Rough figures, taken from calculations and perturbed at random.

The short answer is that the approximate HSE06+SOC change in electron Schottky barrier height for B_Si at the a-Ti0.50Si0.50/Si contact (plane 4, site 4, 4 Si neighbours, sample 1) is about 0.44 eV.
At the approximate DFT-HSE06 level, the binding energy for neutral defects (positive means attraction) for F at the N position paired with Sc at the Ga position in wurtzite gallium nitride is 0.34 eV.
The approximate DFT-r2SCAN result for the ΔE_seg (AlN bulk → interface) of interfacial N-site Sb in the AlN/GaN(0001) heterostructure (0.71×10¹⁴ per cm²) is -1.85 eV.
Property: binding energy for Fermi level at the conduction band minimum (positive means attraction); system: Ti at the In position paired with a native O interstitial in c-indium oxide; approximate DFT-HSE06 value: about 0.94 eV.
Based on approximate DFT-HSE06, the (-1/-3) level's depth below the conduction band minimum for W at the Hf position in hafnium oxide (Pca2_1, #29) is estimated at 0.91 eV.
Entry for the Ta host with Ba solute at T = 700 K: approximate DFT-r2SCAN grain boundary segregation free energy = -1.56 eV.
We consider N at the O position in zircon (ZrSiO4), for which the approximate PBE0 (+1/0) level relative to the valence band maximum is 1.67 eV.
With the approximate r²SCAN+rVV10 with HSE06 band edges functional, the Schottky barrier Φp for cubic Co2MnGa(111) on trigonal SnSe2(0001) (remark: this method failed a lab check: a barrier's change between two metals on one substrate) works out to 1.14 eV.
The approximate r²SCAN+rVV10 with HSE06 band edges prediction for the valence band offset (HfS3 relative to Mg3BN3) of a film of monoclinic HfS3(001) on hexagonal Mg3BN3(10-10) is -0.93 eV.
The approximate PBE0 functional places the (-2/-3) level relative to the valence band maximum for the N vacancy paired with the H interstitial in beta-silicon nitride at 5.9 eV.
Density functional theory with approximate DFT-r2SCAN puts the impurity energy at the interface relative to the Si interior for Ge on (111) Si with Ga substitution for either Ge or Si at the interface (1.95×10¹⁴ per cm²) at about -0.57 eV.
The approximate DFT-HSE06 number for the partition energy in In0.25Ga0.75N relative to GaN of Be_Ga or Be_In at the In0.25Ga0.75N/GaN(0001) interface (2.85×10¹⁴ per cm²) is -0.3 eV.
Based on approximate DFT-HSE06, the impurity energy at the interface relative to the Si interior for Bi_Ge or Bi_Si at the Si0.5Ge0.5/Si(001) interface (1.69×10¹⁴ per cm²) (remark: the alloy is an ordered stand-in) is estimated at about -0.1 eV.
In this work, the valence band offset (Mg0.125Zn0.875O relative to Mg0.375Zn0.625O) for the MgZnO (Mg content 12.5%)/MgZnO (Mg content 37.5%) interface, (0001) orientation, at the in-plane lattice constant of ZnO (remark: this method failed a lab check: barrier for holes) at the approximate HSE06+SOC level is 0.2 eV.
With exchange and correlation described by approximate DFT-r2SCAN, the migration barrier in all three dimensions for Zn migration by the interstitial mechanism in Sc2O3 (Ia-3, bixbyite, charge +2) is 0.56 eV.
Entry for Si hopping between interstitial positions in polar orthorhombic hafnium oxide (net charge +4): approximate DFT-r2SCAN upper limit on E_mig for (0 1 0) in-plane diffusion = about 2.35 eV.
The minimum segregation energy obtained with approximate DFT-r2SCAN for the Pt host with Tl solute at T = 750 K is about -1.11 eV.
